Estimates, from a fitted model

# ML-estimated band-gap energy [eV]
In₀.₄₂Ga₀.₅₈As 0.8
Fe0.75Mg0.75Ga1.1Al0.4O4 2.5
Sr₄Li₄SiSn₂Se₁₂ 2.2
NdLiS₂ 3.0
KHgAsSe₃ 1.9
Mg2Ge0.95Si0.05Se4 2.1
Cs₄S₃Cr₄O₁₇ (Cm) 3.0
Tm4Se3S4 1.8
K₀.₉Cs₀.₁TiAsO₅ 3.2
Sr₃NdNb₃O₁₂ 4.2
FeS₀.₉F₀.₁ 0.68
Y₀.₈TaBi₀.₂O₄ 4.0
NdAgS₂O₈ 5.2
Tb₀.₉₈Dy₀.₀₂AgZnAs₂ (P-3m1) 0.62
Sr₃Cu₂NiSnO₇ 2.2
Na2Zn(SnSe3)2 2.1